Surrogate-model predictions

monoclinic ZrO$_{2}$ (P2$_{1}$/c, monoclinic), Si atom occupying a Zr lattice site neighboring C at an interstitial site by ML-HSE06 -> E$_{bind}$ (> 0 is attractive) for $\mathrm{Si_{Zr}}^{×}$ + $\mathrm{C_{i}}^{••}$ -> ($\mathrm{Si_{Zr}}$-$\mathrm{C_{i}}$)$^{••}$ 2.58 eV